Estimated by a model fitted to DFT

| crystal | functional | remark | ideal work of separation (W_sep) [J/m^2] |
|---|---|---|---|
| cubic Fe₄N (111) deposited on SnSe (100) (Pnma) | estimated r2SCAN+rVV10 | this method failed a lab check: work of separation | 1.96 |
| orthorhombic Cu₃Ge (100) deposited on orthorhombic Hf₃AlN (021) | estimated r2SCAN+rVV10 | - | 3.42 |